Estimated by a model fitted to DFT

At the estimated r2SCAN+rVV10 level, tetragonal NbP (001) on top of hexagonal Nb3Se4 (11-20) shows a work of separation per unit area of 2 J/m².
According to estimated r2SCAN+rVV10, cubic CdF2 (111) on top of cubic BP (111)B has a work of separation per unit area of 0.85 J/m².
At the estimated r2SCAN+rVV10 level, α-Ti3SiC2 (0001) on top of hexagonal CaIn2P2 (0001) (remark: this method failed a lab check: work of separation) shows a work of separation per unit area of 2.87 J/m².
At the estimated r2SCAN+rVV10 level, Fm-3m TiN(100) on F-43m ZnTe(110) (remark: this method failed a lab check: work of separation) shows a work of separation per unit area of 0.51 J/m².
According to estimated r2SCAN+rVV10, cubic GaP (110) on top of rhombohedral KPrO2 (10-14) has a work of separation per unit area of 0.58 J/m².
According to estimated r2SCAN+rVV10, Immm Li2PdO2(001) on P63mc ZnS(10-10) has a work of separation per unit area of 0.54 J/m².
At the estimated r2SCAN+rVV10 level, monoclinic TiO (201) on top of cubic CaSe (100) (remark: this method failed a lab check: work of separation) shows a work of separation per unit area of 0.95 J/m².
At the estimated r2SCAN+rVV10 level, bcc Ta (100) on top of B2 TbMg (111) shows a work of separation per unit area of 2.63 J/m².
According to estimated r2SCAN+rVV10, rock-salt NaI (100) on top of cubic LuNiSb (100) has a work of separation per unit area of 0.95 J/m².
At the estimated r2SCAN+rVV10 level, I-4 Ti3Ge(110) on Pm-3m TbZn(100) shows a work of separation per unit area of 3.16 J/m².
At the estimated r2SCAN+rVV10 level, cubic LaCd (100) on top of tetragonal TiGa3 (112) shows a work of separation per unit area of 2.36 J/m².
According to estimated r2SCAN+rVV10, tetragonal W2B (001) on top of cubic NaCl (100) (remark: this method failed a lab check: work of separation) has a work of separation per unit area of 0.49 J/m².